# Learned estimates of DFT results for known or invented materials (not simulated directly)

We ran ML-r²SCAN+rVV10 on glassy Te₀.₅₉Si₀.₂₃Sb₀.₁₈ (remark: a learned potential made the glass) and found that its density (d) is 4.86 g/cm³.

When a zircon-type ZrSiO₄(110)/cubic GaAs(110) heterostructure is calculated with ML-r²SCAN+rVV10 with HSE06 band edges, the band offset VBM(ZrSiO₄) − VBM(GaAs) is -4.24 eV.

We ran ML-r²SCAN+rVV10 with HSE06 band edges on hexagonal Ru(0001) on top of rhombohedral CaCN₂(011̄2) (remark: this method failed a lab check) and found that its φ_Bn is 2.30 eV.

We ran ML-r²SCAN+rVV10 on an Al(110) contact to BiOCl monolayer and found that its energy per unit area to separate the interface into unrelaxed slabs is 0.34 J m⁻².

When the (131) surface of Mn2Cr2N3 (Cmcm) is calculated with ML-r2SCAN meta-GGA, the surface energy γ is 1.61 J m⁻².

We ran ML-HSE06 hybrid DFT on tetragonal Ti₆Cr₇Au₃O₂₂ (I4/m) and found that its ion-clamped dielectric constant is 6.52.

We ran ML-r2SCAN meta-GGA on an amorphous SiO₂/HfO₂ gate stack with 75% Dy–25% Ti oxide dipole layer (remark: a learned potential made the glass; this method failed a lab check; the HfO2 is largely crystalline) and found that its Vth change is -0.279 V.

We ran ML-r²SCAN with HSE06 band edges on S vacancy in Zn3BeS4 (P-43m) (in the growth that favours it most) (remark: further charges may be stable) and found that its formation energy with the Fermi level at midgap is 2.09 eV.

We ran ML-r²SCAN+rVV10 with HSE06 band edges on the interface between Bi(0001) and NaTaO₃(001) (orthorhombic perovskite type) and found that its φ_Bn is 0.42 eV.

When rhombohedral Sm₂O₃ (R3̄c) is calculated with ML-r2SCAN meta-GGA, the enthalpy of formation is -3.70 eV per atom.

We ran ML-r2SCAN meta-GGA on glassy tantalum silicon lanthanum scandium oxynitride (Ta₀.₄₈Si₀.₃₇La₀.₁₁Sc₀.₀₄O₁.₀₈₃N₀.₇₂₂) (remark: a learned potential made the glass) and found that its formation energy E_f is -2.22 eV per atom.

When triclinic Ir₂Ga₁₃ (P1̄) is calculated with ML-r2SCAN meta-GGA, the predicted electronic band gap is 0.00 eV.

When the (021) surface plane of orthorhombic Ho₃TlSe₆ (Cmc2₁) is calculated with ML-r²SCAN+rVV10, the surface energy γ is 0.58 J m⁻².

We ran ML-r²SCAN+rVV10 with HSE06 band edges on hexagonal SrPd₅(101̄0) on top of pyrochlore Pr₂Hf₂O₇(110) (remark: this method failed a lab check; 4f levels left out) and found that its φ_Bn is 2.27 eV.

When Rh(111) on TaSi2(11−21) (C40 structure) is calculated with ML-r²SCAN+rVV10 (remark: this method failed a lab check), the work of separation is 5.09 J m⁻².

When Mg3Rh4Al (R-3m) is calculated with ML-r²SCAN+rVV10, the compression modulus is 152 GPa.